Output of a DFT surrogate for possibly hypothetical materials

- junction between In$_{x}$Ga$_{1-x}$P (x = 0.1875) and Al$_{0.375}$Ga$_{0.625}$As$_{0.0625}$P$_{0.9375}$, strained to GaAs (110): ML-HSE06+SOC (remark: this method failed a lab check) ΔE$_{v}$ (In$_{0.1875}$Ga$_{0.8125}$P relative to Al$_{0.375}$Ga$_{0.625}$As$_{0.0625}$P$_{0.9375}$) 0.13 eV
- junction between In$_{0.25}$Al$_{0.1875}$Ga$_{0.5625}$As and Al$_{0.8125}$Ga$_{0.1875}$P$_{0.625}$Sb$_{0.375}$, strained to InP (001): ML-HSE06+SOC (remark: this method failed a lab check) ΔE$_{v}$ (In$_{0.25}$Al$_{0.1875}$Ga$_{0.5625}$As relative to Al$_{0.8125}$Ga$_{0.1875}$P$_{0.625}$Sb$_{0.375}$) 0.02 eV
- junction between In$_{x}$Ga$_{1-x}$P (x = 0.3125) and Al$_{x}$Ga$_{1-x}$P (x = 0.375), strained to GaAs (110): ML-HSE06+SOC (remark: this method failed a lab check) ΔE$_{v}$ (In$_{0.3125}$Ga$_{0.6875}$P relative to Al$_{0.375}$Ga$_{0.625}$P) 0.12 eV
- junction between Al$_{0.0625}$Ga$_{0.9375}$As$_{0.5625}$Sb$_{0.4375}$ and In$_{0.1875}$Al$_{0.8125}$As$_{0.75}$Sb$_{0.25}$, strained to InP (001): ML-HSE06+SOC (remark: this method failed a lab check) ΔE$_{v}$ (Al$_{0.0625}$Ga$_{0.9375}$As$_{0.5625}$Sb$_{0.4375}$ relative to In$_{0.1875}$Al$_{0.8125}$As$_{0.75}$Sb$_{0.25}$) 0.48 eV
- junction between In$_{0.125}$Al$_{0.875}$As$_{0.5}$P$_{0.5}$ and GaAs, strained to GaAs (001): ML-HSE06+SOC (remark: this method failed a lab check) ΔE$_{v}$ (In$_{0.125}$Al$_{0.875}$As$_{0.5}$P$_{0.5}$ relative to GaAs) -0.70 eV
- junction between Si$_{1-x}$Ge$_{x}$ (x = 0.4375) and AlAs$_{1-x}$Sb$_{x}$ (x = 0.125), strained to Si$_{0.96875}$Ge$_{0.03125}$ (001): ML-HSE06+SOC (remark: this method failed a lab check) ΔE$_{v}$ (Si$_{0.5625}$Ge$_{0.4375}$ relative to AlAs$_{0.875}$Sb$_{0.125}$) 0.27 eV
- junction between Al$_{0.0625}$Ga$_{0.9375}$P$_{0.6875}$Sb$_{0.3125}$ and Al$_{0.5}$Ga$_{0.5}$As$_{0.75}$Sb$_{0.25}$, strained to GaAs (001): ML-HSE06+SOC (remark: this method failed a lab check) ΔE$_{v}$ (Al$_{0.0625}$Ga$_{0.9375}$P$_{0.6875}$Sb$_{0.3125}$ relative to Al$_{0.5}$Ga$_{0.5}$As$_{0.75}$Sb$_{0.25}$) 0.00 eV
- In0.4375Ga0.5625As/In0.6875Al0.3125P0.5Sb0.5 on Al0.875Ga0.125Sb(110): ML-HSE06+SOC (remark: this method failed a lab check) ΔE$_{v}$ (In$_{0.4375}$Ga$_{0.5625}$As relative to In$_{0.6875}$Al$_{0.3125}$P$_{0.5}$Sb$_{0.5}$) 0.08 eV
- junction between Si$_{1-x}$Ge$_{x}$ (x = 0.90625) and Sn$_{1-x}$Ge$_{x}$ (x = 0.75), strained to Si$_{0.53125}$Ge$_{0.46875}$ (001): ML-HSE06+SOC (remark: this method failed a lab check) ΔE$_{v}$ (Si$_{0.09375}$Ge$_{0.90625}$ relative to Sn$_{0.25}$Ge$_{0.75}$) -0.32 eV
- junction between Si$_{1-x}$Ge$_{x}$ (x = 0.78125) and Si$_{1-x}$Ge$_{x}$ (x = 0.59375), strained to GaAs (001): ML-HSE06+SOC (remark: this method failed a lab check) ΔE$_{v}$ (Si$_{0.21875}$Ge$_{0.78125}$ relative to Si$_{0.40625}$Ge$_{0.59375}$) 0.11 eV
- junction between Ge and AlP, strained to Si$_{0.75}$Ge$_{0.25}$ (001): ML-HSE06+SOC (remark: this method failed a lab check) ΔE$_{v}$ (Ge relative to AlP) 1.77 eV
- junction between AlAs$_{1-x}$P$_{x}$ (x = 0.8125) and Al$_{x}$Ga$_{1-x}$P (x = 0.25), strained to GaAs (001): ML-HSE06+SOC (remark: this method failed a lab check) ΔE$_{v}$ (AlAs$_{0.1875}$P$_{0.8125}$ relative to Al$_{0.25}$Ga$_{0.75}$P) -0.39 eV